Output of a DFT surrogate for materials that may not exist.

We ran ML-DFT (r2SCAN) on CaCuF<sub>5</sub> (C2/c, No. 15) and found that its largest gap in the vibrational density of states (VDOS) is 19 1/cm. When KNaGeO<sub>3</sub> (Pna2<sub>1</sub>, No. 33) is calculated with ML-DFT (r2SCAN), the largest gap in the vibrational density of states (VDOS) is 144 1/cm. When Pt<sub>2</sub>Se (P-4m2, No. 115) is calculated with ML-r2SCAN+rVV10, the largest gap in the vibrational density of states (VDOS) is 11 1/cm. We ran ML-DFT (r2SCAN) on Nb2CZn (P63/mmc) and found that its largest gap in the vibrational density of states (VDOS) is 261 1/cm. We ran ML-DFT (r2SCAN) on ZnMnTiSe<sub>4</sub> (Imma, No. 74) and found that its largest gap in the vibrational density of states (VDOS) is 4 1/cm. When Ba<sub>3</sub>MnNb<sub>2</sub>O<sub>9</sub> (barium manganese niobate) (P-3m1, No. 164) is calculated with ML-r2SCAN+U, the largest gap in the vibrational density of states (VDOS) is 67 1/cm. When Lu<sub>2</sub>V<sub>2</sub>O<sub>7</sub> (Fd-3m, No. 227) is calculated with ML-r2SCAN+U, the largest gap in the vibrational density of states (VDOS) is 61 1/cm. When ZnNiO<sub>3</sub> (R3, No. 146) is calculated with ML-r2SCAN+U, the largest gap in the vibrational density of states (VDOS) is 43 1/cm. We ran ML-r2SCAN+U on ZnMnSnO<sub>4</sub> (Imma, No. 74) and found that its largest gap in the vibrational density of states (VDOS) is 5 1/cm. We ran ML-DFT (r2SCAN) on Gd<sub>2</sub>Hf<sub>2</sub>O<sub>5</sub>S<sub>2</sub> (I4/mmm, No. 139) and found that its largest gap in the vibrational density of states (VDOS) is 96 1/cm. We ran ML-r2SCAN+U on Sr<sub>3</sub>NiNb<sub>2</sub>O<sub>9</sub> (strontium nickel niobate) (P-3m1, No. 164) and found that its largest gap in the vibrational density of states (VDOS) is 81 1/cm. We ran ML-r2SCAN+rVV10 on Ra<sub>2</sub>Bi<sub>2</sub>O<sub>2</sub>Te<sub>3</sub> (P1, No. 1) and found that its largest gap in the vibrational density of states (VDOS) is 154 1/cm. When Ba<sub>2</sub>CuO<sub>2</sub>Br<sub>2</sub> (I4/mmm, No. 139) is calculated with ML-DFT (r2SCAN), the largest gap in the vibrational density of states (VDOS) is 21 1/cm. When MgTa3N4 (P-421m) is calculated with ML-DFT (r2SCAN), the largest gap in the vibrational density of states (VDOS) is 101 1/cm. We ran ML-DFT (r2SCAN) on Sc<sub>2</sub>O<sub>2</sub> (Cmce, No. 64) and found that its largest gap in the vibrational density of states (VDOS) is 9 1/cm. We ran ML-DFT (r2SCAN) on La2HfGa2Cu3Pd6 (P4/mmm) and found that its largest gap in the vibrational density of states (VDOS) is 6 1/cm.